A fitted model's guesses for materials that may not exist (not calculations).

With ML-r2SCAN+rVV10, we obtain for La6Hf2CoTe13 (space group C2/m) a Poisson's ratio of 0.284.